However they are worded, all statements below give machine-learned estimates of the named method's results, not calculations or measurements. Some random noise has been added.

For an interface holding S at a dose of 1.0e15 cm^-2 between tungsten(110) and yttrium orthoaluminate (010) (remark: this method failed a lab check: a work of adhesion's change between two substrates), we find the surrogate r²SCAN+rVV10 work of separation after relaxation to be 0.90 J m⁻².
What does surrogate DFT-r2SCAN give for the relaxed work of separation of the titanium aluminide (101)/baddeleyite-structured hafnium oxide (-111) interface with 3.1 atoms/nm² of C (remark: not checked against measurements)? 1.3 J m⁻².
Next is a defect pair of a substitutional Cu impurity and a substitutional Sn impurity in diamond-cubic Ge, where surrogate DFT-HSE06 puts the pairing energy (positive if bound) for neutral defects at 0.1 eV.
Property: overall cluster binding energy (all species neutral, positive when more stable than the fully separated parts); system: a cluster of two N and two Se substituted next to a vacancy in α-germanium; surrogate DFT-HSE06 value: 7.9 eV.
Property: pairing energy (neutral pair from neutral constituents, positive means attraction); system: Y on La's site next to interstitial Fe in hexagonal La2O3 (P-3m1); surrogate DFT-HSE06 value: 1.12 eV.
For the energy of segregation (dopant at the optimal interface site minus dopant in the semiconductor) for As at a site normally held by Si at the silicon(001) face beneath a layer of Ti$_3$Sb (remark: an idealized interface), the surrogate DFT-r2SCAN value is -1.51 eV.
